Surrogate-model predictions

α-quartz SiO2, 1NN complex of the Hf-on-Si substitution with a single Nb atom replacing Si
functional: ML-estimated HSE06
binding energy (positive if they attract) (Hf_Si(0) + Nb_Si(+1) → Hf_Si–Nb_Si(+1)): 0.13 eV